compound  space group  theory  result
LiCaBiO₄  No. 91  ML-r2SCAN  ion-clamped dielectric constant (r²SCAN) 3.80
(NH₄)₄HgBr₆  No. 128  ML-r²SCAN+rVV10  predicted band gap 2.42 eV